# Learned estimates of DFT results

[ML-r2SCAN+U] nickel indium niobium oxide Ni2InNbO6 (space group R3), at 300 kelvin: lattice thermal conductivity κl in the absence of isotopic disorder = 8.3 W m⁻¹ K⁻¹
[ML-r²SCAN] silver zinc indium sulfide AgZn2InS4 (space group I-4), temperature: 300: average LTC at room temperature excluding isotope scattering, from r2SCAN Boltzmann transport calculations = 3.7 W m⁻¹ K⁻¹
[ML-r²SCAN] Ac7Gd21HfTiO46 (space group P-3m1), at 300 kelvin: lattice thermal conductivity κl in the absence of isotopic disorder = 4.2 W m⁻¹ K⁻¹
[ML-r²SCAN] PrGa3O6 (space group C2/c), at 300 K: lattice thermal conductivity κl in the absence of isotopic disorder = 4.7 W m⁻¹ K⁻¹
[ML-r2SCAN+rVV10] rubidium aluminum telluride Rb3AlTe3 (space group P1), at 300 kelvin: lattice thermal conductivity κl in the absence of isotopic disorder = 0.317 W m⁻¹ K⁻¹
[ML-r²SCAN] lanthanum nickel oxide La4Ni3O12 (space group R-3), at 300 kelvin: lattice thermal conductivity κl in the absence of isotopic disorder = 2.96 W m⁻¹ K⁻¹
[ML-r2SCAN+rVV10] mercury beryllium selenide Hg2BeSe3 (space group Cc), at 300 kelvin: lattice thermal conductivity κl in the absence of isotopic disorder = 0.57 W m⁻¹ K⁻¹
[ML-r²SCAN] Na2AsS3 (space group P-421c), at 300 K: lattice thermal conductivity κl in the absence of isotopic disorder = 0.59 W m⁻¹ K⁻¹
[ML-r²SCAN] Tl2CuCdYTe4 (space group R3m), temperature: 300: average LTC at room temperature excluding isotope scattering, from r2SCAN Boltzmann transport calculations = 0.55 W m⁻¹ K⁻¹
[ML-r²SCAN] GdNbSiN4 (space group Cc), at 300 kelvin: lattice thermal conductivity κl in the absence of isotopic disorder = 4.8 W m⁻¹ K⁻¹
[ML-r²SCAN] K2Li2B2O5 (space group Cmcm): average LTC at room temperature excluding isotope scattering, from r2SCAN Boltzmann transport calculations = 1.65 W m⁻¹ K⁻¹
[ML-r²SCAN] Cs2RbCuF6 (space group Fm-3m), at 300 K: lattice thermal conductivity κl in the absence of isotopic disorder = 1.17 W m⁻¹ K⁻¹
[ML-r2SCAN+rVV10] calcium gallium tin arsenide CaGa2SnAs4 (space group I-42m): average LTC at room temperature excluding isotope scattering, from r2SCAN Boltzmann transport calculations = 2.32 W m⁻¹ K⁻¹
[ML-r²SCAN] palladium platinum scandium oxide PdPt3Sc4O14 (space group Pmna), at 300 kelvin: lattice thermal conductivity κl in the absence of isotopic disorder = 8.0 W m⁻¹ K⁻¹
[ML-r²SCAN] Tl4SbAs2F13 (space group P-1), at 300 kelvin: lattice thermal conductivity κl in the absence of isotopic disorder = 0.38 W m⁻¹ K⁻¹
[ML-r2SCAN+U] gadolinium nickel zirconium oxide Gd2NiZrO6 (space group P21/c), at 300 kelvin: lattice thermal conductivity κl in the absence of isotopic disorder = 3.7 W m⁻¹ K⁻¹
[ML-r2SCAN+U] olivine LiFePO4, at 300 kelvin: lattice thermal conductivity κl in the absence of isotopic disorder = 3.02 W m⁻¹ K⁻¹
[ML-r2SCAN+rVV10] Ba6Hf3Zn3Sn2Te4S15 (space group R3m): average LTC at room temperature excluding isotope scattering, from r2SCAN Boltzmann transport calculations = 1.19 W m⁻¹ K⁻¹
[ML-r²SCAN] LiCuP2S6 (space group P42/m): average LTC at room temperature excluding isotope scattering, from r2SCAN Boltzmann transport calculations = 1.26 W m⁻¹ K⁻¹
[ML-r²SCAN] Li3Zn2FeO6 (space group C2/m): average LTC at room temperature excluding isotope scattering, from r2SCAN Boltzmann transport calculations = 5.3 W m⁻¹ K⁻¹
[ML-r2SCAN+rVV10] Li(NH3)Cl (space group Cmc21), at 300 kelvin: lattice thermal conductivity κl in the absence of isotopic disorder = 3.22 W m⁻¹ K⁻¹
[ML-r²SCAN] Lu2Ti2O5Se2 (space group I4/mmm), at 300 kelvin: lattice thermal conductivity κl in the absence of isotopic disorder = 5.8 W m⁻¹ K⁻¹
[ML-r²SCAN] magnesium tin oxide Mg2SnO4 (space group Cmc21): average LTC at room temperature excluding isotope scattering, from r2SCAN Boltzmann transport calculations = 6.9 W m⁻¹ K⁻¹
[ML-r²SCAN] MgTi4V3As3O24 (space group P-1), at 300 kelvin: lattice thermal conductivity κl in the absence of isotopic disorder = 3.07 W m⁻¹ K⁻¹